Estimated by a model fitted to DFT

Task: estimate the ML-predicted r²SCAN+rVV10 result for Ir(110) on NaInS<sub>2</sub>(10-11) (remark: this method failed a lab check: work of separation).
Answer: work of separation per unit area 1.78 J/m2

Task: estimate the ML-predicted r²SCAN+rVV10 result for MoGe<sub>2</sub>(001) on Nb<sub>5</sub>B<sub>6</sub>(010).
Answer: work of separation per unit area 4.47 J/m2

Task: estimate the ML-predicted r²SCAN+rVV10 result for Hf(0001) on top of β-gallia-structured Al<sub>2</sub>O<sub>3</sub>(100) (remark: this method failed a lab check: a work of adhesion's change between two substrates).
Answer: interface separation energy 1.31 J/m2

Q: What does ML-predicted r²SCAN+rVV10 give for Pnma BaCu2Se2(001) on F-43m SiC(110)?
A: The work of separation per unit area is 1.96 J/m2.

Task: estimate the ML-predicted r²SCAN+rVV10 result for AlGaN<sub>2</sub>(010) [wurtzite (10-10)] on BaCO<sub>3</sub>(001).
Answer: work of separation per unit area 1 J/m2

Q: What does ML-predicted r²SCAN+rVV10 give for Nb<sub>3</sub>Sn(100) on Pt<sub>2</sub>Si(100)?
A: The work of separation per unit area is 3.81 J/m2.

Q: What does ML-predicted r²SCAN+rVV10 give for SiC(110) (F-43m) on YF<sub>3</sub>(010)?
A: The work of separation per unit area is 1.64 J/m2.

Q: What does ML-predicted r²SCAN+rVV10 give for Nb<sub>2</sub>C(100) on Pt<sub>3</sub>Ge(211)?
A: The work of separation per unit area is 4.24 J/m2.

Task: estimate the ML-predicted r²SCAN+rVV10 result for Ir(111) on top of S-ended Ti<sub>2</sub>SC(0001) (remark: this method has passed no lab check, and failed one on pairs that react).
Answer: interface separation energy 1.88 J/m2

Q: What does ML-predicted r²SCAN+rVV10 give for Pm-3n W(100) on Fd-3m MgCu2(100)?
A: The work of separation per unit area is 4.48 J/m2.

Q: What does ML-predicted r²SCAN+rVV10 give for MoSi<sub>2</sub>(001) on NbSi<sub>2</sub>(10-10)?
A: The work of separation per unit area is 3.17 J/m2.

Q: What does ML-predicted r²SCAN+rVV10 give for TiGa<sub>3</sub>(112) on Nb<sub>3</sub>Au(100)?
A: The work of separation per unit area is 3.75 J/m2.

Task: estimate the ML-predicted r²SCAN+rVV10 result for Nb<sub>2</sub>B<sub>3</sub>(010) on Se(10-10) (remark: this method failed a lab check: work of separation).
Answer: work of separation per unit area 3.42 J/m2

Task: estimate the ML-predicted r²SCAN+rVV10 result for P63/mmc C(0001) on R3m GeTe(11-20) (remark: this method failed a lab check: work of separation).
Answer: work of separation per unit area 0.32 J/m2

Task: estimate the ML-predicted r²SCAN+rVV10 result for SrHg(100) on InGaSb<sub>2</sub>(001) [zincblende (100)] (remark: this method failed a lab check: work of separation).
Answer: work of separation per unit area 1.52 J/m2

Q: What does ML-predicted r²SCAN+rVV10 give for NbSe<sub>3</sub>(001) on InGaP<sub>2</sub>(100) [zincblende (110)] (remark: this method failed a lab check: work of separation)?
A: The work of separation per unit area is 0.51 J/m2.